According to ML-r²SCAN+rVV10, TiO2(CO2)2 (P-1) has a conduction-band effective mass of 2.77 mₑ.
At the ML-r²SCAN+rVV10 level, Na7Ge3Se7 (P-1) shows a conduction-band effective mass of 0.95 mₑ.